# Approximate values from a learned model (not calculations)

| Compound | Symmetry | Functional | Result |
|---|---|---|---|
| BaMnPtGe2 | I-4m2 | ML-DFT-r2SCAN | hydrostatic bulk modulus 66 GPa |
| monoclinic Ir2 O6 Ti1 | C2/m, no. 12 | ML-DFT-r2SCAN | magnetic moment per atom 0.00 μ_B/atom |